To the reader: each result here is what a machine-learned model estimates the named functional would give, not a calculation or measurement. Some random noise has been added.

Next is In occupying one Cd site as a nearest neighbour of an extra Na atom between lattice sites in CdTe (F-43m), where estimated HSE06 puts the defect-pair binding energy (all species neutral, positive for attraction) at about 0.47 eV.
Estimated HSE06 | a vacancy decorated with one In and two Ga on adjacent substitutional sites in germanium (remark: all defects neutral) | total binding energy | 2.6 eV
The table lists the estimated HSE06 pair stabilization energy (energy saved by combining two neutral defects into a neutral complex) for an extra Nb atom between lattice sites trapped at the N monovacancy in AlN as about 3.5 eV.
The predicted segregation energy (energy change on moving the dopant from inside the semiconductor to its most stable interface site) for the N-on-Si substitution at the Zr5Ge3 (Mn5Si3 type)/Si(001) interface (remark: an idealized interface), using estimated r2SCAN, is about -3.4 eV.
Note that the estimated r2SCAN segregation energy per atom (most stable interface position minus a position inside the semiconductor) for an extra Pd atom between lattice sites at the Ge(001) face beneath a layer of Zn (remark: an idealized interface) is -2.63 eV.
According to estimated r2SCAN, the separation energy per unit area (after relaxation, impurity kept on the side that minimizes the energy) for an interface holding 1.4e15 atoms/cm² of Cl between Zn(0001) and C-ended WC(0001) (tungsten carbide structure) (remark: not checked against measurements) equals about 0.1 J/m².
For a system consisting of one Ta atom in an interstitial position at an interface site in the TiRh3/SiGe(110) stack (remark: an idealized interface), the estimated r2SCAN interface segregation energy (lowest-energy interface site minus semiconductor bulk site) is -1.8 eV.
For a system consisting of the Ti_i defect at an interface site in the ScSi/Ge(110) stack (remark: an idealized interface), the estimated r2SCAN minimum segregation energy (interface minus semiconductor interior, at the most favourable site) is -3.32 eV.
For a layer of Pt(111) on a substrate of B-ended ReB2(0001) (rhenium diboride structure) with H at a coverage of 0.43 ML sandwiched between them (remark: not checked against measurements), the work of separation after relaxation expected from estimated r2SCAN is 2.4 J/m².
Estimated HSE06 pair binding strength (energy by which the neutral pair lies below its separate neutral constituents) for Al at an interstitial site and Nb at an interstitial site in adjacent positions in the Si (Fd-3m) lattice: 1.1 eV.
The interface segregation energy (lowest-energy interface site minus semiconductor bulk site) that estimated r2SCAN assigns to the Cr_i defect in the interfacial region of TiRh3 (relaxed from COD 1537861)/Si(001) (remark: an idealized interface) is about -1.44 eV.
Applied to quartz-type GeO2 with Mg substituting for Ge sitting right next to substitutional Ca on the Ge site, estimated HSE06 gives the pair binding energy (energy of the isolated neutral defects minus that of the neutral pair) as about 2.1 eV.
Entry for the Mo (bcc)/Si(111) heterointerface hosting an interstitial Hf atom (remark: an idealized interface): estimated r2SCAN best-site segregation energy = -3.1 eV.
The neutral-interstitial binding energy that estimated HSE06 assigns to Ti at an interstitial site bound to a vacancy whose nearest neighbours include two Te in Ge is 1.9 eV.
The estimated HSE06 number for the pairwise binding energy of interstitial Cu and one Co atom in an interstitial position in adjacent positions in the zinc-blende ZnS lattice (remark: all defects neutral) is about 0.9 eV.
Note that the estimated HSE06 neutral-state binding energy for interstitial B immediately neighbouring the Cl-on-Se substitution in zinc-blende ZnSe is 1.1 eV.
The estimated HSE06 result for the neutral-pair binding energy (positive when the pair is more stable than its separate neutral parts) of the Bi_O substitutional defect adjacent to one P atom in place of a host O atom in bixbyite In2O3 is 0.7 eV.
